Sc3In3CO2 (R-3m) | ML-PBEsol | incompressibility 92 GPa
BaY2Se4 (P2/m) | ML-r²SCAN+rVV10 | incompressibility 44.9 GPa
V7Sn (I4/mmm) | ML-r2SCAN | incompressibility 148 GPa
Ti2Co3Si2 (R3m) | ML-r2SCAN | incompressibility 201 GPa
Rb6NiPo3BiPd (F-43m) | ML-r²SCAN+rVV10 | incompressibility 18.6 GPa
SrMg8Zn4 (I4/mmm) | ML-r2SCAN | incompressibility 46.0 GPa
Hf5Ti5Mo6C16 (P4/mmm) | ML-r2SCAN | incompressibility 286 GPa
Si2AsTe4 (C2/m) | ML-r²SCAN+rVV10 | incompressibility 32.1 GPa
Ba4TeSb2 (I-42d) | ML-r²SCAN+rVV10 | incompressibility 30.3 GPa
NiPt2Hf (R-3m) | ML-r2SCAN | incompressibility 225 GPa
La2Co3Ru (R-3m) | ML-r2SCAN | incompressibility 100 GPa
Li9Ta4Ag3S16 (I4/m) | ML-r2SCAN | incompressibility 26.4 GPa